Surrogate-model predictions

ML-HSE06 run on 4H-SiC, nearest-neighbor pair of a scandium atom occupying a silicon site and arsenic in place of one carbon atom finished: binding energy with pair and constituents neutral = 3.24 eV